Throughout this document, values are a machine-learned model's estimates of what the named functional would produce, not calculations or measurements. Some random noise has been added.

If you need the neutral-pair binding energy for the 1NN complex of one Mo atom in an interstitial position with the O-on-Si substitution in silicon, surrogate HSE06 gives 2.1 eV.
Going by surrogate HSE06, the binding energy (cost of moving the two defects far apart, all species neutral) for a single Nb interstitial and substitutional La on neighbouring sites in Ge (Fd-3m) should be 2.1 eV.
For a system consisting of a defect pair in SiGe, ordered as zinc blende (the real alloy is random) with the Re-on-Ge substitution next to a single vanadium atom replacing Si, the surrogate HSE06 association energy (energy released on pairing, with all species neutral) is 2.2 eV.
Density functional theory with surrogate HSE06 puts the sequential binding energy (energy with which the preformed neutral cluster holds one further neutral interstitial) for the defect in germanium made by adding the Ni_i defect to a dopant-vacancy complex of composition N3V at 1.17 eV.
As for substitutional La on the Si site adjacent to one F atom in place of a host Si atom in silicon, the defect-pair binding energy (all species neutral, positive for attraction) with surrogate HSE06 comes out at about 4.15 eV.
Note that the surrogate HSE06 trap binding energy (last interstitial only, all species neutral, positive if trapped) for the Au interstitial trapped by the dopant-decorated vacancy Sb4V in silicon is about 2.5 eV.
The short answer is that the surrogate HSE06 binding energy of the added interstitial for the dopant-decorated vacancy Sb2V in Si (Fd-3m) with interstitial Co attached (remark: all defects neutral) is 3.0 eV.
According to surrogate HSE06, the trapping energy (energy released when the neutral cluster binds one more neutral interstitial) for Ge (Fd-3m) containing the H_i defect attached to a vacancy whose nearest neighbours include three Zn equals 1.97 eV.
If you need the binding energy (separated minus paired, all defects neutral) for SiGe (F-43m) containing a single P atom replacing Si and H on the Ge sublattice as nearest neighbours, surrogate HSE06 gives about 2.0 eV.
Turning to the nearest-neighbour pair of Cl at a site normally held by Ge and Cd substituting for Ge in germanium, the surrogate HSE06 complex binding energy (sum of the two neutral formation energies minus that of the neutral pair) amounts to 2.2 eV.
